Estimates from a network trained on simulations for materials that may not exist (not calculations):

Within ML-r2SCAN meta-GGA, Ni2Pd4CuAu (space group P4/mmm) is found to have a formation energy per atom of -0.02 eV atom⁻¹.
Within ML-r2SCANh, LiAl2VN4 (space group Cmmm) is found to have a clamped-ion dielectric permittivity ε(∞) of 8.5.